Surrogate-model predictions

{"compound": "β-Ga2O3", "system": "Mo_i carrying total charge 0", "method": "ML-predicted r2SCAN", "migration barrier [eV]": 1.06}
{"compound": "zinc-blende CdTe", "system": "+1 state of vacancy-mediated F_Te (V_Te partner)", "method": "ML-predicted r2SCAN", "long-range migration barrier [eV]": 1.87}
{"compound": "HfO2", "system": "Te on the O site paired with a O vacancy in the +2 charge state, polar orthorhombic", "method": "ML-predicted r2SCAN", "diffusion barrier [eV]": 2.31}
{"compound": "BeO", "space_group": "P63mc", "system": "mobile interstitial Au in the 0 charge state, wurtzite", "method": "estimated r2SCAN", "migration enthalpy [eV]": 0.85}
{"compound": "GeO2", "space_group": "P42/mnm", "system": "N migration by the interstitial mechanism, rutile, charge +2", "method": "ML-estimated r2SCAN", "activation energy for migration [eV]": 1.27}
{"compound": "YF3", "space_group": "Pnma", "system": "-1 state of interstitial B atoms, orthorhombic", "method": "ML-estimated r2SCAN", "long-range migration barrier [eV]": 0.99}
{"compound": "Y2O3", "system": "+4 state of interstitial Hf, bixbyite", "method": "ML-predicted r2SCAN", "migration enthalpy [eV]": 2.11}
{"compound": "rhombohedral LaAlO3", "system": "interstitial Fe in charge state +2", "method": "ML-estimated r2SCAN", "migration barrier [eV]": 2.14}